Estimates for ideal, clean interfaces

orthorhombic BaAg2(011)/hexagonal V2AlC(0001) interface by ML-estimated r²SCAN+rVV10 → interfacial work of separation 2.1 J m⁻²
β-MoTe2(001)/monoclinic Ni5Ge3(100) interface by ML-estimated r²SCAN+rVV10 → interfacial work of separation 1.21 J m⁻²
Cmmm Nb5B6(010) on P4/mbm Hf3Si2(100) by ML-estimated r²SCAN+rVV10 → interfacial work of separation 4.34 J m⁻²
β′-TaRu(110)/antiperovskite K3OI(100) interface by ML-estimated r²SCAN+rVV10 (remark: this method failed a lab check: work of separation) → interfacial work of separation 2.09 J m⁻²